Calculated results with some random noise added

compound	space group	system	functional	remark	result
zinc-blende InP	F-43m	Mg on In's site next to Mg on In's site	approximate DFT-HSE06	the host may rearrange around Mg_In–Mg_In(0)	complex binding energy for Fermi energy at the valence band edge (energy released on pairing) 0.02 eV
bulk 2H-tungsten diselenide	-	diffusion of interstitial Cl, charge state -1	approximate DFT-HSE06	r2SCAN's barrier changed by -0.29 eV from the smaller supercell to the larger, so it may not be converged in the cell's size	migration barrier in the (0 0 1) plane 1.6 eV
m-zirconia	-	Cl–C defect pair (Cl_O–C_O)	approximate DFT-HSE06	a level of C_O–Cl_O may be missing	(3+/−) thermodynamic transition level below the conduction band edge 2.66 eV
4H-silicon carbide	P6_3mc, No. 186	F–Si defect pair (F_i–Si_C)	approximate DFT-HSE06	-	complex binding energy for (Si_C-F_i)′ formed from Si_C^{×} + F_i′ (energy released on pairing) 0.1 eV